Properties predicted by machine learning for possibly hypothetical materials

Calculations on MgSnAsP [No. 24] with ML-r²SCAN + spin-orbit coupling yield a r2SCAN gap with the coupling of 1.37 eV.
Calculations on Na2GeSe4 [C2/m] with ML-r²SCAN + spin-orbit coupling yield a r2SCAN gap with the coupling of 1.68 eV.
Calculations on CoO2H [R-3m] with ML-r²SCAN + spin-orbit coupling yield a r2SCAN gap with the coupling of 1.83 eV.
With ML-r²SCAN + spin-orbit coupling, we obtain for C14H26In2O12Zn [No. 2] a r2SCAN gap with the coupling of 4.13 eV.
With ML-r²SCAN + spin-orbit coupling, we obtain for Cs2NaSnOF5 [No. 107] a r2SCAN gap with the coupling of 3.77 eV.
With ML-r²SCAN + spin-orbit coupling, we obtain for CaAlLa3O7 [Cmme] a r2SCAN gap with the coupling of 3.70 eV.
With ML-r²SCAN + spin-orbit coupling, we obtain for BeGa2Ge2O8 [No. 14] a r2SCAN gap with the coupling of 3.57 eV.
With ML-r²SCAN + spin-orbit coupling, we obtain for CsRbAlTlO4 [C2] a r2SCAN gap with the coupling of 2.41 eV.
Calculations on Re14H8N4Te6 [No. 2] with ML-r²SCAN + spin-orbit coupling yield a r2SCAN gap with the coupling of 0.50 eV.
With ML-r²SCAN + spin-orbit coupling, we obtain for C4H9TlO7 [P-1] a r2SCAN gap with the coupling of 3.69 eV.
With ML-r²SCAN + spin-orbit coupling, we obtain for LaMg3Sb3 [No. 148] a r2SCAN gap with the coupling of 0.87 eV.
With ML-r²SCAN + spin-orbit coupling, we obtain for AuGeAs [No. 5] a r2SCAN gap with the coupling of 0.21 eV.
With ML-r²SCAN + spin-orbit coupling, we obtain for Ba3La3Cu3As2Se3O9 [No. 2] a r2SCAN gap with the coupling of 1.27 eV.
With ML-r²SCAN + spin-orbit coupling, we obtain for LiIn(BrO3)4 [P-1] a r2SCAN gap with the coupling of 4.11 eV.
Calculations on C13H6F5Cl [No. 2] with ML-r²SCAN + spin-orbit coupling yield a r2SCAN gap with the coupling of 2.96 eV.
Calculations on CsPbVS4 [P21/m] with ML-r²SCAN + spin-orbit coupling yield a r2SCAN gap with the coupling of 1.80 eV.